Output of a DFT surrogate for known or invented materials.

[ML-r2SCAN meta-GGA] Sr₂Ca₁₁Mg₁₁Rh₂ (space group C2/m, monoclinic): heat of formation = -0.12 eV per atom
[ML-r2SCAN meta-GGA] Pm₈YGa (space group P3̄m1, trigonal): heat of formation = -0.08 eV per atom